Estimates, from a fitted model

# ML-estimated Vickers hardness [GPa]; ML-estimated bulk modulus [GPa]; ML-estimated formation enthalpy per atom [eV/atom]
Fe17Sn31 | 3.5 96 0.00
Cs4 O7 P2 (P3̄m1, No. 164) | 2.1 28.3 -2.6
Ge1 Ti1 | 8 135 -0.68
Ca0.09Ti1.08Nb0.81V4.02 | 4.8 155 -0.06
As2 Ta3 | 6.9 177 -0.51
Fe2.69V0.31Ge | 6.8 164 -0.14
Cr₀.₀₃V₀.₉₇C | 30 281 -0.52
As1 Pt1 | 4.4 154 -0.43
Fe₀.₀₄Cr₀.₉₆P₄ | 9 111 -0.33
RuSO | 19 224 -1.0
Au1 Fe1 Nd1 | 4.4 87 -0.42
Ta₀.₉Re₀.₁ | 4.2 216 -0.10
C3 Cr2 Y2 | 11 155 -0.43
RbEuLuS3 | 2.1 44.8 -2.2
Bi1 Ge4 Te3 | 1.1 39.8 -0.17
Mn₆.₅₈Cr₀.₄₂SiSe₁₂ | 2.4 50 -0.70
Hf1 Sb3 | 3.0 80 -0.44
Sr3Ni2 | 1.4 24.3 -0.04
Ba₀.₉Ni₀.₁Si₂ | 4.1 42.2 -0.46
Er₀.₉₄Lu₀.₀₆FeCo | 5.3 111 -0.23
Zr3Sb4 | 4.7 90 -0.8
Cd1 Cu1 S3 Sm1 | 2.4 63 -1.3
Cu20 S3 | 2.9 120 -0.07
Ta₀.₈₈Mo₃.₁₂ | 4.1 252 -0.13